La3Ni2 (C2/m, monoclinic); ML-r²SCAN; largest frequency gap in the phonon band structure: 0 1/cm
CdSc2O4 (Imma); ML-r²SCAN; largest frequency gap in the phonon band structure: 0 1/cm
Ba2CS4 (Ama2, orthorhombic); ML-r2SCAN+rVV10; largest frequency gap in the phonon band structure: 395 1/cm
Y36Mo5SeO72 (P-1); ML-r²SCAN; largest frequency gap in the phonon band structure: 27 1/cm
ScH2I (R-3m, rhombohedral); ML-r2SCAN+rVV10; largest frequency gap in the phonon band structure: 270 1/cm
Li2ZnRuO4 (P2_1, monoclinic); ML-r²SCAN; largest frequency gap in the phonon band structure: 8 1/cm
Cd2Ga2TeSe4 (P42/mmc); ML-r2SCAN+rVV10; largest frequency gap in the phonon band structure: 15 1/cm
Sc4OsF4 (C2/c, monoclinic); ML-r²SCAN; largest frequency gap in the phonon band structure: 0 1/cm
ZnPtO3 (R-3, rhombohedral); ML-r²SCAN; largest frequency gap in the phonon band structure: 85 1/cm
Zn2Ru3Pt12Rh (P4/mmm, tetragonal); ML-r²SCAN; largest frequency gap in the phonon band structure: 0 1/cm
Ba2TaOF8 (Cm, monoclinic); ML-r2SCAN+rVV10; largest frequency gap in the phonon band structure: 384 1/cm
Sr2MoO4(SeO3)2 (Pnma, orthorhombic); ML-r²SCAN; largest frequency gap in the phonon band structure: 123 1/cm
Ga2TeN4 (I4/m); ML-r2SCAN+rVV10; largest frequency gap in the phonon band structure: 120 1/cm
KAu3Se2 (P-3m1, trigonal); ML-r2SCAN+rVV10; largest frequency gap in the phonon band structure: 47 1/cm
MoS2F (C2/c, monoclinic); ML-r2SCAN+U; largest frequency gap in the phonon band structure: 27 1/cm
Hf28Nb5Si4Ge7Rh14 (Fd-3m); ML-r²SCAN; largest frequency gap in the phonon band structure: 39 1/cm
SiAg4SnSe2S4 (Cmc2_1, orthorhombic); ML-r²SCAN; largest frequency gap in the phonon band structure: 91 1/cm
Cs6Fe9O16 (R32, rhombohedral); ML-r2SCAN+U; largest frequency gap in the phonon band structure: 122 1/cm
Cu4In (P2_13, cubic); ML-r²SCAN; largest frequency gap in the phonon band structure: 7 1/cm
Cs2ThF6 (P-62m, hexagonal); ML-r²SCAN; largest frequency gap in the phonon band structure: 21 1/cm
La4MgTi3O13 (P6_3, hexagonal); ML-r²SCAN; largest frequency gap in the phonon band structure: 32 1/cm
YPd2Zn3 (C2221); ML-r²SCAN; largest frequency gap in the phonon band structure: 5 1/cm
Cu2GaTlTe4 (I-42m, tetragonal); ML-r²SCAN; largest frequency gap in the phonon band structure: 17 1/cm
YOF (F-43m); ML-r²SCAN; largest frequency gap in the phonon band structure: 14 1/cm